compound & symmetry & case & functional & remark & result \\
\hline
InAlSb (In content 37.5%)–In0.25Ga0.75As0.625Sb0.375 heterointerface on a (001) In0.25Al0.75Sb substrate & - & - & ML-HSE06 + spin-orbit coupling & this method failed a lab check & conduction band discontinuity ΔEc (positive if higher in In0.25Ga0.75As0.625Sb0.375) -1.24 eV \\
hexagonal Ru & P6_3/mmc, hexagonal & dilute Zr impurity & ML-r2SCAN & - & heat of solution ΔH_sol from the pure element -0.27 eV \\